These calculated values have been blurred a little, so none is exact

1. o-HfO2 (space group Pca21), Y substituting for Hf beside La in place of one Hf atom: approximate HSE06 ε(0/-2) above the valence band maximum 1.26 eV
2. zinc-blende GaAs, F atom at an interstitial site carrying total charge -1: approximate r2SCAN activation energy for migration (in all three dimensions) 1.09 eV
3. TiO2 (space group I41/amd), Ga migration by the interstitial mechanism, anatase, charge +3: approximate r2SCAN migration energy (in all three dimensions) 0.89 eV
4. α-Al2O3 (space group R-3c), Zn occupying one Al site immediately neighbouring C on the Al sublattice: approximate HSE06 (remark: C_Al–Zn_Al(-3) has rearranged away from the named sites; the host may rearrange around C_Al–Zn_Al(-3); the host may rearrange around C_Al(-2)) stabilization energy of the pair in C_Al(-2) + Zn_Al(-1) → C_Al–Zn_Al(-3) -0.45 eV